Output of a DFT surrogate for possibly hypothetical materials

La4PtAg (F-43m), neutral Pt vacancy, Pt-rich by ML-r2SCAN => E<sub>form</sub> 3.3 eV
V<sub>3</sub>Ta<sub>2</sub>C<sub>4</sub> (C2/m), Vac<sub>V</sub><sup>×</sup> center, V-rich by ML-r2SCAN => E<sub>form</sub> 3.7 eV
BiIn(AsO4)2 (No. 12), neutral point defect V(O), μ_O at the O-rich limit by ML-HSE06 => E<sub>form</sub> 2.1 eV
Ir<sub>3</sub>In<sub>9</sub>Ti<sub>4</sub> (Cm), V<sub>Ir</sub><sup>×</sup> center, Ir-rich by ML-r2SCAN => E<sub>form</sub> 2.1 eV
Y7In3C2 (Cmmm), neutral C vacancy, C-rich by ML-r2SCAN => E<sub>form</sub> 1.6 eV
As<sub>3</sub>N (R-3m), V<sub>N</sub><sup>×</sup> center, N-rich by ML-r2SCAN => E<sub>form</sub> 0.7 eV
C<sub>17</sub>H<sub>9</sub>ClN<sub>2</sub>O<sub>2</sub> (P-1), V<sub>N</sub><sup>×</sup> center, N-rich by ML-r2SCAN => E<sub>form</sub> 1.6 eV
Cu<sub>4</sub>ScP<sub>2</sub> (P4<sub>2</sub>/mnm), V<sub>P</sub><sup>×</sup> center, P-rich by ML-r2SCAN => E<sub>form</sub> 2.3 eV
Ho<sub>2</sub>Te<sub>3</sub> (C2/m), V<sub>Ho</sub><sup>×</sup> center, Ho-rich by ML-r2SCAN+rVV10 => E<sub>form</sub> 6.2 eV
Ga<sub>3</sub>GeO<sub>6</sub> (Ia-3), V<sub>Ga</sub><sup>×</sup> center, Ga-rich by ML-r2SCAN => E<sub>form</sub> 0.0 eV
Be<sub>2</sub>CdSe<sub>3</sub> (Fdd2), V<sub>Be</sub><sup>×</sup> center, Be-rich by ML-r2SCAN+rVV10 => E<sub>form</sub> 3.7 eV
HfCuBiS<sub>4</sub> (Imma), V<sub>S</sub><sup>×</sup> center, S-rich by ML-r2SCAN+rVV10 => E<sub>form</sub> 2.3 eV
W2Sn2O5 (Pbam), neutral Sn vacancy, Sn-rich by ML-r2SCAN => E<sub>form</sub> 1.4 eV
K6GeO4(SO4) (I41/amd), neutral K vacancy, K-rich by ML-r2SCAN => E<sub>form</sub> 3.3 eV
Ba3ScP3 (Pnma), neutral P vacancy, P-rich by ML-r2SCAN+rVV10 => E<sub>form</sub> 3.6 eV
CdCaSi<sub>2</sub>O<sub>6</sub> (C2/c), V<sub>O</sub><sup>×</sup> center, O-rich by ML-r2SCAN => E<sub>form</sub> 5.3 eV